ML estimates for real and hypothetical materials

ML-r²SCAN+rVV10 with HSE06 band edges run on GeTe(100) [Fm-3m]/RbSmO2(0001) [R-3m] (remark: 4f levels left out) finished: valence offset (film less substrate) = 0.32 eV
ML-r²SCAN+rVV10 with HSE06 band edges run on P-3m1 CaZn2As2(0001) on Pmc21 InGaN2(110) [wurtzite (10-10)] finished: valence offset (film less substrate) = 1.40 eV
ML-r²SCAN+rVV10 with HSE06 band edges run on LaAlO3(110) [Pm-3m]/BaSi2O5(100) [Pnma] finished: valence offset (film less substrate) = 0.48 eV
ML-r²SCAN+rVV10 with HSE06 band edges run on F-43m Li2AgSb(110) on P-3m1 MgAl2C2(10-11) finished: valence offset (film less substrate) = 1.11 eV
ML-r²SCAN+rVV10 with HSE06 band edges run on InN(10-10) [P63mc]/CdTe(100) [F-43m] finished: valence offset (film less substrate) = -0.59 eV
ML-r²SCAN+rVV10 with HSE06 band edges run on P-3m1 MgI2(0001) on Pnnm RuAs2(010) finished: valence offset (film less substrate) = -1.22 eV
ML-r²SCAN+rVV10 with HSE06 band edges run on I4/mcm KN3(100) on P3121 BaZnO2(10-10) finished: valence offset (film less substrate) = -0.37 eV
ML-r²SCAN+rVV10 with HSE06 band edges run on Mg2Ge(110) [Fm-3m]/ScAlN2(010) [Pmc21] [wurtzite (10-10)] finished: valence offset (film less substrate) = 2.35 eV
ML-r²SCAN+rVV10 with HSE06 band edges run on R-3m Sb2Te3(0001) on P2/c InTaO4(010) finished: valence offset (film less substrate) = 2.74 eV
ML-r²SCAN+rVV10 with HSE06 band edges run on CdSiAs2(101) [I-42d]/AgAlTe2(110) [I-42d] finished: valence offset (film less substrate) = 0.22 eV
ML-r²SCAN+rVV10 with HSE06 band edges run on CuBSe2(101) [I-42d]/Sr2NI(0001) [R-3m], lattice match 2 finished: valence offset (film less substrate) = 1.05 eV
ML-r²SCAN+rVV10 with HSE06 band edges run on La2O3(01-11) [P-3m1]/Si2CN4(100) [Aea2] finished: valence offset (film less substrate) = -0.40 eV